Values estimated by a neural network for materials that may not exist (not first-principles results).

1. Ti₄Te₇ (titanium telluride) (P-1): ML-r²SCAN+rVV10 bulk modulus B_0 40 GPa